Machine-learning estimates, not calculations

Calculations on Pnma LaCrO3(001) on P3221 SiO2(10-11) with ML-r2SCAN+rVV10 yield a separation work of 2.95 J m-2.
Calculations on a Ni3Se2(10-11)/SrTe(100) junction with ML-r2SCAN+rVV10 (remark: this method failed a lab check: work of separation) yield a separation work of 0.49 J m-2.
Calculations on a MoSi2(101)/TiO(201) junction with ML-r2SCAN+rVV10 yield a separation work of 2.93 J m-2.
Calculations on an Ir(110)/Ba2OTe(001) junction with ML-r2SCAN+rVV10 (remark: this method failed a lab check: work of separation) yield a separation work of 1.48 J m-2.
Calculations on a NbSe2(0001)/BP(100) junction with ML-r2SCAN+rVV10 (remark: this method failed a lab check: work of separation) yield a separation work of 1.02 J m-2.
Calculations on a VRh3(100)/Ir3Si4(100) junction with ML-r2SCAN+rVV10 yield a separation work of 4.41 J m-2.
With ML-r2SCAN+rVV10, we obtain for Ga(010) in contact with Co-terminated FeSi-structured CoSi(111) (remark: this method has passed no lab check, and failed one on pairs that react) an ideal work of separation (W_sep) of 2.48 J m-2.
With ML-r2SCAN+rVV10, we obtain for a HfMo2(110)/Pd5B2(100) junction a separation work of 4.23 J m-2.
Calculations on a PaAs(100)/Ba2Nb5O9(001) junction with ML-r2SCAN+rVV10 yield a separation work of 1.82 J m-2.
With ML-r2SCAN+rVV10, we obtain for P-421c Pd4Se(110) on C2/m CoGe(001) a separation work of 3.69 J m-2.
Calculations on W(110) in contact with wurtzite-structured AlN(10−10) with ML-r2SCAN+rVV10 (remark: this method failed its lab check) yield an ideal work of separation (W_sep) of 3.32 J m-2.
Calculations on a SrS(100)/Mg2NF(101) junction with ML-r2SCAN+rVV10 yield a separation work of 0.51 J m-2.